Machine-learning estimates, not calculations

Compound, Space group, Case, Functional, Remark, Result
ferroelectric orthorhombic hafnia, -, Zr_Hf-K_i associate, surrogate HSE06 hybrid DFT, -, "pair binding energy (neutral pair from neutral constituents, positive if bound) 0.5 eV"
A-type lanthana, -, As_La-V_O associate, ML-HSE06 hybrid DFT, shallow levels aren't counted, transition level ε(2-/3-) measured from the VBM 4.45 eV
SiC, F-43m, "O migration by the vacancy mechanism, 3C, on Si's site, paired with a vacancy of Si, charge +1", estimated r2SCAN meta-GGA, -, migration barrier 7.02 eV
fluorite-type cobalt disilicide, "Fm-3m, cubic", V_Si-mediated In_Si diffusion, ML-r2SCAN meta-GGA, -, migration barrier 2.25 eV
monoclinic HZO, "Pc, monoclinic", "Sb_Hf-H_i associate, ordered mixed crystal", ML-predicted HSE06 hybrid DFT, shallow levels aren't counted, transition level ε(2+/0) measured from the VBM 3.64 eV
antiferrodistortive STO, -, Mg_Sr-Ni_i associate, estimated HSE06 hybrid DFT, shallow levels aren't counted, transition level ε(+/0) measured from the VBM 3.04 eV
α-aluminum oxide, "R-3c, rhombohedral", La_Al-P_O associate, ML-estimated HSE06 hybrid DFT, -, "pair binding energy (La_Al^0 + P_O^3+ ⇌ (La_Al–P_O)^3+, positive if bound) 1.96 eV"
h-boron nitride, "P63/mmc, hexagonal", Sb_B-Li_i associate, surrogate HSE06 hybrid DFT, -, "pair binding energy (neutral pair from neutral constituents, positive if bound) 2.49 eV"
diamond cubic Si, Fd-3m, Au on Si's site next to Au on Si's site, ML-predicted HSE06 hybrid DFT, -, "pair binding energy (Au_Si^- + Au_Si^0 ⇌ (Au_Si–Au_Si)^-, positive if bound) 1.57 eV"
monoclinic zirconium dioxide, -, Ge_Zr-W_Zr associate, ML-estimated HSE06 hybrid DFT, -, "pair binding energy (Ge_Zr^+ + W_Zr^2+ ⇌ (Ge_Zr–W_Zr)^3+, positive if bound) 0.04 eV"
β-silicon nitride, "P63/m, hexagonal", Sn_Si-Zr_Si associate, surrogate HSE06 hybrid DFT, shallow levels aren't counted, transition level ε(+/0) measured from the VBM 0 eV
gallium(III) phosphide, -, C_Ga-Fe_i associate, surrogate HSE06 hybrid DFT, -, "pair binding energy (C_Ga^0 + Fe_i^0 ⇌ (C_Ga–Fe_i)^0, positive if bound) 0.95 eV"